ML-r2SCAN gives ErRhMg (space group Pnma) a localised surface plasmon Q factor (−ε1/ε2) for 633 nm light of 0.16.
ML-r2SCAN predicts that Co5TiS8 (space group F-43m) has a Pugh's ratio B/G of 2.09.
ML-r2SCAN predicts that Sr6ZnRu2O12 (space group C2/m) (T/K = 300) has a 90% thermal conductivity accumulation frequency of 224 cm-1.
ML-r2SCAN+SOC gives Na4TiOs2F18 (space group I41/amd) a r²SCAN bandgap including SOC of 1.91 eV.
ML-r2SCAN gives Sc16Mo3IrRh4 (space group Pm) a reflectance (λ = 450 nm) of 49.8 %.
ML-r2SCAN+rVV10 with HSE06 band edges gives CaO (100) [Fm-3m] covered by Ta5Si3 (110) [I4/mcm] (remark: this method failed a lab check) a hole Schottky barrier of 4.22 eV.
ML-r2SCAN predicts that the (103) MgBe3O4 surface (space group I-42m) (from the bulk band edges) has an electron affinity (EA) of 0.35 eV.
ML-r2SCAN gives IrAuAg (space group P4/nmm) an estimated Eg (with SOC) of 0.00 eV.
ML-r2SCAN gives TaAl5 (space group P6322) a reflectance (λ = 633 nm) of 56.3 %.
ML-r2SCAN gives Ag2Nb3Br9 (space group P21/c) an energy separation between the two highest valence bands of 0.032 eV.
ML-HSE06 gives PrPoCl (space group P4/nmm) a birefringence δ of 0.357.
ML-HSE06 gives MgPdF4 (space group C2/m) a high-frequency polarizability α∞ of 5.99 Å³ per formula unit.
ML-HSE06+SOC gives an In0.125Al0.875As0.375Sb0.625/AlGaSb (Al fraction 0.125) heterostructure, (001) orientation, at the in-plane lattice constant of GaSb an estimated Eg(Al0.125Ga0.875Sb) of 0.72 eV.
ML-r2SCAN gives Fe84Zr3P13 glass (remark: a learned potential made the glass) an average coordination number Z of 12.4.
ML-r2SCAN predicts that Rh8Ir(AsF6)7F6 (space group P-1) has a maximum local magnetic moment of 0.63 μB.
ML-r2SCAN gives LaRuPO (space group P4/nmm) a mass per unit volume of 6.85 g/cm3.